These calculated values have been blurred a little, so none is exact

baddeleyite-type HfO2, complex of a single Zr atom replacing Hf and a single C atom replacing O at nearest-neighbour separation by approximate HSE06 → binding energy at E_F = mid-gap -0.14 eV
4H-SiC [P63mc], Sc substituting for Si as a nearest neighbour of the As-on-Si substitution by approximate HSE06 → fixed-charge binding energy (q = 0) 0.62 eV
wurtzite GaN, interstitial F next to interstitial F by approximate HSE06 (remark: F_i can rearrange into a lower defect) → binding energy of the pair in charge state -2 0.22 eV
α-quartz SiO2, C on O's site next to Hf on Si's site by approximate HSE06 (remark: C_O–Hf_Si(+3) has rearranged away from the named sites; C_O–Hf_Si(+3) may not be converged; the host may rearrange around C_O–Hf_Si(+3)) → stabilization energy of the pair in C_O(+2) + Hf_Si(0) + h⁺ → C_O–Hf_Si(+3) 2.32 eV
diamond, B on C's site next to Sn on C's site by approximate HSE06 → neutral-state association energy 1.2 eV
wurtzite AlN, vacant N site in the first coordination shell of Sc at a site normally held by Al by approximate HSE06 → binding energy with pair and constituents neutral 1.14 eV
alpha-Al2O3 [R-3c], N_O-V_O complex by approximate HSE06 → stabilization energy of the pair in N_O(+1) + v_O(+2) → N_O–v_O(+3) 0.28 eV
diamond cubic Si, S on Si's site next to Se on Si's site by approximate HSE06 → binding energy when E_F lies at mid-gap 1.98 eV